Rough figures, taken from calculations and perturbed at random

{"formula": "Al2O3", "sg": "R-3c", "case": "Ni migration by the interstitial mechanism, corundum, charge +2, unpaired electrons: 2", "xc": "approximate HSE06", "remark": "By the program's test, r2SCAN's top is a crossing of two electronic states, and not a smooth saddle", "migration enthalpy (in all three dimensions) [eV]": 2.98}